Properties predicted by machine learning for real and hypothetical materials:

We ran ML-r²SCAN with HSE06 band edges on a vacant Sr site (Vac_Sr) in Sr₄Mg₃O₇ (Immm) (optimal growth conditions for forming the defect) (remark: further charges may be stable) and found that its formation energy (E_F = E_g/2) is 0.43 eV.
When KLa₅S₄ (I4/mmm) is calculated with ML-r2SCAN, the ω_p is 3.37 eV.